Predictions of a model fitted to DFT for real and hypothetical materials (not calculations)

ML-r2SCAN+rVV10 predicts that 1L GaTe/Sb(0001) has an ideal work of separation (unrelaxed) of 0.21 J m-2.
ML-r2SCAN gives Li3Mg2SbO6 (C2/m) a hole mass of 2.76 m₀.
ML-r2SCAN gives the a-HfO2/GaFe interface (remark: a learned potential made the glass) a work of separation W_sep without relaxation of 0.87 J m-2.
ML-r2SCAN gives crystalline Ir3Zn on amorphous HfSiO4 (remark: a learned potential made the glass; this method failed a lab check) an EWF of 5.17 eV.
ML-r2SCAN gives a (131)-oriented surface of RbVO3 (rubidium metavanadate) (Amm2) a γ_surf of 0.39 J m-2.
ML-r2SCAN gives a (101)-oriented La6RuSn2 surface (P2_1/c) a work function Φ of 2.91 eV.
ML-HSE06 gives NaPS2 (Cc) a predicted bandgap of 2.67 eV.
ML-r2SCAN+rVV10 gives amorphous S52Ge41Te7 (remark: a learned potential made the glass) a ΔE_form of -0.19 eV/atom.
ML-HSE06 predicts that a (001)-oriented ZnRuRhSF7 surface (P2_1) (from the bulk band edges) has a VBM depth below vacuum of 8.02 eV.
an ML model of an optimally tuned hybrid with spin-orbit coupling predicts that C13H12O5 (P2_1) has a predicted bandgap of 5.80 eV.
ML-r2SCAN gives the ScRh/3C-SiC(100) contact an interfacial energy of 1.32 J m-2.
an ML model of a learned potential gives amorphous Se50Ge27S23 a mass density (ρ) of 3.41 g cm⁻³.
ML-r2SCAN+rVV10 gives Gd2H2F3Cl (P3m1) a predicted bandgap of 3.93 eV.
ML-DD-RSH-CAM predicts that a Cu vacancy in LiAl8Cu7Te12Se4 (P-1) (remark: further charges may be stable) has a (−1/0) charge transition level above the VBM of 0.12 eV.
ML-RPBE predicts that a (21-1)-oriented Ge3Ni5 surface (P2/m) has an Ead of H using RPBE of -0.46 eV.
ML-r2SCAN predicts that Cu3CrS4 (P-43m) (remark: without LO-TO splitting) has a top zone-centre optical mode of 432 cm⁻¹.